Surrogate-model predictions

With ML-predicted r2SCAN+rVV10, we obtain for P6/mmm LaCu2(0001) on Fm-3m CaF2(111) (remark: this method failed a lab check: work of separation) a work of separation of 0.48 J m⁻².